Machine-learning estimates, not calculations

Task: estimate the ML-HSE06 result for Cu(Ga)-W(Ga) in monoclinic Ga2O3.
Answer: binding energy (positive if they attract) (Cu_Ga(-1) + W_Ga(+1) → Cu_Ga–W_Ga(0)) 1.34 eV

Q: What does ML-predicted HSE06 give for B on Hf's site next to Ta on Hf's site in monoclinic HfO2 (P21/c)?
A: The binding energy (positive if they attract) (B_Hf(-2) + Ta_Hf(-1) → B_Hf–Ta_Hf(-3)) is 0.22 eV.

Task: estimate the ML-predicted HSE06 result for interstitial K next to interstitial O in 4H-SiC (P63mc).
Answer: binding energy (positive if they attract) (between neutral defects) 0.73 eV

Task: estimate the ML-estimated HSE06 result for Cl(O)-Mg(Zn) in OZn.
Answer: binding energy (positive if they attract) (Cl_O(+1) + Mg_Zn(0) → Cl_O–Mg_Zn(+1)) -0.11 eV

Q: What does surrogate HSE06 give for Ag(Si)-F(i) in Si?
A: The binding energy (positive if they attract) (Fermi level at the valence band's top) is 0.6 eV.

Q: What does ML-HSE06 give for Sn(Al)-Na(i) in AlN?
A: The binding energy (positive if they attract) (between neutral defects) is 2.29 eV.

Q: What does estimated HSE06 give for Ta(B)-Zr(B) in cubic AsB (#216)?
A: The binding energy (positive if they attract) (Fermi level at mid-gap) is -0.01 eV.

Task: estimate the estimated HSE06 result for Mg(In)-Y(Zn) in GaInO4Zn (#10) (an ordered alloy).
Answer: binding energy (positive if they attract) (between neutral defects) 2.92 eV

Task: estimate the surrogate HSE06 result for Zr(Cd)-Cu(i) in CdTe.
Answer: binding energy (positive if they attract) (Fermi level at the conduction band's bottom) 0.29 eV

Task: estimate the ML-predicted HSE06 result for Sn(C)-F(i) in C (#227).
Answer: binding energy (positive if they attract) (Sn_C(0) + F_i(-1) → Sn_C–F_i(-1)) 0.04 eV

Task: estimate the ML-predicted HSE06 result for a vacancy on the N sublattice paired with vanadium at an interstitial site in GaN.
Answer: binding energy (positive if they attract) (between neutral defects) 2.63 eV

Q: What does ML-HSE06 give for Al(Ga)-O(i) in CuAu-I ordered As2GaIn (an ordered alloy)?
A: The binding energy (positive if they attract) (between neutral defects) is 0.3 eV.